{"compound": "MgCrVO4", "space_group": "Imma", "method": "ML-r2SCAN", "bulk modulus [GPa]": 183}
{"compound": "NaMgF3(001)/Li2O(111) heterostructure", "method": "ML-r²SCAN+rVV10 with HSE06 band edges", "valence band offset ΔE_v (positive if lower in the substrate) [eV]": -4.64}
{"compound": "In2O3–Al2O3–K2O glass (58 mol% In2O3, 32 mol% Al2O3, 10 mol% K2O)", "method": "ML-r²SCAN+rVV10", "remark": "a learned potential made the glass", "mass density ρ_m [g cm⁻³]": 5.39}
{"compound": "Ta4NbC5", "space_group": "I4/m", "method": "ML-r2SCAN", "bulk resistivity at room temperature [μΩ-cm]": 21.6}